Output of a DFT surrogate for real and hypothetical materials

| formula | symmetry | method | incompressibility [GPa] |
|---|---|---|---|
| SnSb2O6 | Pbcn | ML-GGA-PBEsol | 134 |